Estimates for ideal, clean interfaces

We ran ML-predicted r2SCAN+rVV10 on Fd-3m LaPt2(110) on R32 Ni3S2(01-12) and found that its work of separation is 3.17 J/m². When the Co(0001)/Ta-terminated ε-Fe2N-type Ta₂N(0001) interface is calculated with ML-predicted r2SCAN+rVV10 (remark: this method has passed no lab check, and failed one on pairs that react), the work of separation is 5.68 J/m². We ran ML-predicted r2SCAN+rVV10 on a PaAs₂(001)/KBr(100) junction (remark: this method failed a lab check: work of separation) and found that its work of separation is 0.3 J/m². When Pm-3m AuZn(110) on Cmcm InBr(010) is calculated with ML-predicted r2SCAN+rVV10 (remark: this method failed a lab check: work of separation), the work of separation is 0.73 J/m². When a Pd(100)/HoS(100) junction is calculated with ML-predicted r2SCAN+rVV10, the work of separation is 2.91 J/m². When a Nb₃Sn(110)/KCl(100) junction is calculated with ML-predicted r2SCAN+rVV10 (remark: this method failed a lab check: work of separation), the work of separation is 0.77 J/m². When an InF₃(0001)/Ho₂O₂Se(0001) junction is calculated with ML-predicted r2SCAN+rVV10, the work of separation is 1.09 J/m². We ran ML-predicted r2SCAN+rVV10 on a PtCoO₂(0001)/CoGe(001) junction and found that its work of separation is 4.59 J/m². We ran ML-predicted r2SCAN+rVV10 on a ZnSnF₆(011̄2)/CdUO₄(010) junction and found that its work of separation is 0.44 J/m². We ran ML-predicted r2SCAN+rVV10 on a TiB₂(101̄2)/Ba₃P₄(110) junction (remark: this method failed a lab check: work of separation) and found that its work of separation is 2.33 J/m². When an Y₅Ge₃(0001)/TiSi₂(010) [Fddd] junction is calculated with ML-predicted r2SCAN+rVV10, the work of separation is 2.9 J/m². We ran ML-predicted r2SCAN+rVV10 on P63/mmc Be(10-11) on P63mc CdSe(10-10) (remark: this method failed a lab check: work of separation) and found that its work of separation is 0.87 J/m². We ran ML-predicted r2SCAN+rVV10 on a LaN(100)/WS₂(0001) junction and found that its work of separation is 0.67 J/m². When a BaSnO₃(100)/RuTe₂(100) junction is calculated with ML-predicted r2SCAN+rVV10, the work of separation is 0.51 J/m². We ran ML-predicted r2SCAN+rVV10 on a Cu₃Al(021)/Pa(110) junction and found that its work of separation is 3.32 J/m². We ran ML-predicted r2SCAN+rVV10 on a K₂Te(110)/RbBr(100) junction and found that its work of separation is 0.21 J/m².